ML estimates

Task: estimate the ML-HSE06 result for amorphous Si34Ni32Sc24La10 oxynitride with 36% N (remark: a learned potential made the glass).
Answer: estimated E$_g$ (with band tails) 3.67 eV

Q: What does ML-r2SCAN0 give for SrGa4Si5O17 (space group P3) (remark: without LO-TO splitting)?
A: The top zone-centre optical mode is 1176 1/cm.

Q: What does ML-r2SCAN+rVV10 give for the (20$\bar{2}$1) surface plane of Rh$_2$Ge (space group P6$_3$/mmc)?
A: The electron work function is 4.87 eV.

Task: estimate the ML-r²SCAN result for Ca$_3$Mg$_6$Al$_2$PN$_7$ (space group Cm).
Answer: estimated bandgap energy 2.44 eV

Q: What does ML-r2SCAN+rVV10 with HSE06 band edges give for R-3c CaCO3(10-14) on P-3m1 SnS2(0001)?
A: The VBO (CaCO$_3$ − SnS$_2$) is -0.03 eV.

Task: estimate the ML-r²SCAN result for the (0001) surface plane of ordered Be$_2$Ni$_3$Sn$_{1.5}$Ge$_{4.5}$ (space group P6$_3$/mcm).
Answer: surface formation energy 0.64 J/m2

Task: estimate the ML-r2SCAN+rVV10 with HSE06 band edges result for 1L-WSSe (S side down) in contact with ZrC(100) (remark: this method failed a lab check).
Answer: n-type Schottky barrier height 0.20 eV

Q: What does ML-r2SCAN with HSE06 band edges give for the point defect Pt$_{O}$ in LaSbO$_4$ (space group P2$_1$/c) (at the allowed chemical potentials that minimize its formation energy) (remark: further charges may be stable)?
A: The formation energy for E$_F$ in the middle of the band gap is 3.39 eV.

Task: estimate the ML-HSE06 with spin–orbit coupling result for the junction between In$_{0.125}$Al$_{0.5625}$Ga$_{0.3125}$N and Ga$_{0.625}$Al$_{0.375}$N on GaN(0001) (remark: this method failed a lab check).
Answer: CBO (Al$_{0.375}$Ga$_{0.625}$N − In$_{0.125}$Al$_{0.5625}$Ga$_{0.3125}$N) 0.18 eV

Q: What does an ML model of a dielectric-dependent hybrid with spin–orbit coupling give for the junction between BaTiO$_3$ and KSb$_{0.25}$Nb$_{0.75}$O$_3$ on BaTiO$_3$(001) (remark: this method failed a lab check)?
A: The VBO (BaTiO$_3$ − KNb$_{0.75}$Sb$_{0.25}$O$_3$) is 0.43 eV.

Q: What does ML-r2SCAN+rVV10 with HSE06 band edges give for the point defect Al$_{Ge}$ in Ga$_4$GeSb$_2$Te (space group I$\bar{4}$2m) (remark: further charges may be stable)?
A: The (0/−) acceptor level above the valence band is 0.00 eV.

Q: What does ML-r2SCAN+rVV10 give for Sb(0001) on NbO(110) (niobium monoxide structure) (remark: this method failed a lab check)?
A: The interfacial cleavage energy is 1.79 J/m2.

Task: estimate the ML-r²SCAN result for CaPd$_4$Si$_3$ (space group Amm2).
Answer: bulk modulus B 132 GPa

Q: What does ML-HSE06 with spin–orbit coupling give for ZnO/Al0.3125Ga0.6875N on Al0.4375Ga0.5625N(0001) (remark: this method failed a lab check)?
A: The CBO (Al$_{0.3125}$Ga$_{0.6875}$N − ZnO) is 0.76 eV.

Q: What does ML-r²SCAN give for a neutral Fe vacancy in Fe3Ge (space group Pm-3m) (Fe-rich)?
A: The defect formation energy is 1.35 eV.

Q: What does ML-r2SCAN+U give for V3SiO6 (space group I41/amd)?
A: The modulus of rigidity (G) is 88 GPa.